ML-r2SCAN+rVV10 with HSE06 band edges predicts that Nb(110) (Im3̄m)/ZnGeP₂(110) (I4̄2d), fit 2 (remark: this method failed a lab check) has an n-type Schottky barrier height of 0.91 eV.

ML-r2SCAN+rVV10 gives a dilute As solute in Bi [R-3m] a solution enthalpy referenced to the pure solute element of 0.29 eV.

ML-r²SCAN predicts that a (100)-oriented Ba₂SeF₂ surface [No. 139] has a surface energy of 0.53 J m-2.

ML-r²SCAN gives the BaMn/a-SiO₂ interface (remark: a learned potential made the glass; this method failed a lab check) a Φm,eff of 2.82 eV.